CaLaO(GaO3) (Pnma)
functional: ML-r2SCAN
mean electron effective mass: 0.50 m_e

YSc2In3Se9 (Pm)
functional: ML-r2SCAN+rVV10
mean electron effective mass: 0.47 m_e

C7H7BO3 (Cc)
functional: ML-r2SCAN+rVV10
mean electron effective mass: 4.2 m_e

KMgPS4 (Pnma)
functional: ML-r2SCAN
mean electron effective mass: 1.00 m_e

TaSb3Te9W2Se3 (P-1)
functional: ML-r2SCAN+rVV10
mean electron effective mass: 0.52 m_e

Al4AgTe4Se (P1)
functional: ML-r2SCAN
mean electron effective mass: 0.46 m_e

LaVO4 (P6222)
functional: ML-r2SCAN
mean electron effective mass: 2.38 m_e

Ba4Zn5SiGeSe5 (P-1)
functional: ML-r2SCAN+rVV10
mean electron effective mass: 0.40 m_e

Ba5PdPtO7 (P63/m)
functional: ML-r2SCAN
mean electron effective mass: 2.51 m_e

KLuGeSe3 (P21/m)
functional: ML-r2SCAN+rVV10
mean electron effective mass: 0.39 m_e

Sc2(SeO3)3 (P21/c)
functional: ML-r2SCAN
mean electron effective mass: 3.5 m_e

CaCu4AgBi3Cl16 (P63/m)
functional: ML-r2SCAN+rVV10
mean electron effective mass: 0.98 m_e

Rb2Np3O8(TeO3)2 (P-1)
functional: ML-r2SCAN+U
mean electron effective mass: 10.7 m_e

FrGdTe2 (R-3m)
functional: ML-r2SCAN+rVV10
mean electron effective mass: 0.53 m_e

Ga2SnH8 (P-3m1)
functional: ML-r2SCAN
mean electron effective mass: 0.53 m_e

Ba2Lu2Se5 (P21/c)
functional: ML-r2SCAN+rVV10
mean electron effective mass: 0.56 m_e

Rb3Ac3Re4Ni3O23 (P312)
functional: ML-r2SCAN
mean electron effective mass: 3.0 m_e

Sr4Y2Mg2Cu4O13 (P1)
functional: ML-r2SCAN
mean electron effective mass: 1.22 m_e

Y2B7SbH8O6 (Cm)
functional: ML-r2SCAN+rVV10
mean electron effective mass: 1.12 m_e

Mg3CaV8O16 (C2)
functional: ML-r2SCAN+U
mean electron effective mass: 12.7 m_e

TlBaSeBr (R-3m)
functional: ML-r2SCAN+rVV10
mean electron effective mass: 0.64 m_e

B8H8N4O2 (P-1)
functional: ML-r2SCAN+rVV10
mean electron effective mass: 2.55 m_e

Cu2V2Te3 (P63/mmc)
functional: ML-r2SCAN+rVV10
mean electron effective mass: 1.72 m_e

Sr2CeCu2Se5 (C2/m)
functional: ML-r2SCAN
mean electron effective mass: 27.0 m_e

LiGa(SO4)2 (P-1)
functional: ML-r2SCAN
mean electron effective mass: 0.63 m_e

Al7Si2P7 (P63mc)
functional: ML-HSE06 with spin-orbit coupling where it matters, over all directions
mean electron effective mass: 0.44 m_e

AgBiSeO2F6 (P-1)
functional: ML-r2SCAN
mean electron effective mass: 2.70 m_e

PbAcO2I (P21/m)
functional: ML-r2SCAN+rVV10
mean electron effective mass: 0.69 m_e

Mg4Se3S (R3m)
functional: ML-HSE06 with spin-orbit coupling where it matters, over all directions
mean electron effective mass: 0.250 m_e

CuTi2SbO6 (Pbca)
functional: ML-r2SCAN+rVV10
mean electron effective mass: 2.74 m_e

NdCu3(OH)6Cl3 (P-3m1)
functional: ML-r2SCAN
mean electron effective mass: 17.4 m_e

FrF4 (P21/c)
functional: ML-r2SCAN
mean electron effective mass: 16.1 m_e